ML estimates for known or invented materials (not simulated directly)

Formula  Symmetry  System  Method  Remark  Result
ZnCoCr4O8  F-43m  -  ML-r2SCAN+U  without LO-TO splitting  highest optical phonon frequency at Γ 680 1/cm
CdB4P4Se  R3m  (11-23) surface  ML-r2SCAN+rVV10  -  ionization potential (IP) 5.4 eV
BiCuTe2  P3m1  -  ML-DFT (r2SCAN)  -  electronic contribution to the dielectric constant 25
NbSn8PC8N2  C2/m  -  ML-DFT (r2SCAN)  -  modulus of rigidity (G) 38 GPa
HfOS (hafnium oxysulfide)  P213  temperature: 300  ML-DFT (r2SCAN)  -  directionally averaged lattice thermal conductivity κ_l at 300 K for a monoisotopic composition (Peierls–Boltzmann equation, r2SCAN) 10 W m-1 K-1
Zn2GaV3O8  R-3  vacancy-mediated Zn self-diffusion, ion charge: 2, path: the easiest  ML-HSE06 on a learned potential's paths  -  activation energy for migration 0.6 eV
C20H38Te2O8  P-1  -  ML-r2SCAN+rVV10  -  average electron effective mass 7 m_0
Ni5RuRh6  Cmmm  -  ML-DFT (r2SCAN)  -  predicted electronic band gap 0.0 eV
chalcopyrite magnesium germanium arsenide  -  Ge interstitial (Ge(i)), growth conditions giving the lowest defect formation energy  ML-r2SCAN with HSE06 band edges  further charges may be stable  energy of defect formation with the Fermi level at the gap centre 3.0 eV
In0.4375Ga0.5625As0.0625P0.9375/InxAl1−xP (x = 0.1875) heterostructure, coherently strained to (110)-oriented GaAs  -  -  ML-HSE06 + spin-orbit coupling  this method failed a lab check  barrier height for holes going from In0.4375Ga0.5625As0.0625P0.9375 to In0.1875Al0.8125P 0.4 eV
TaB2/Si(111) Schottky junction  -  -  ML-r2SCAN with HSE06 band edges  this method failed a lab check  electron injection barrier 0.5 eV
Fr2CsNpAu3S5  C2  -  ML-r2SCAN+rVV10  -  average electron effective mass 7 m_0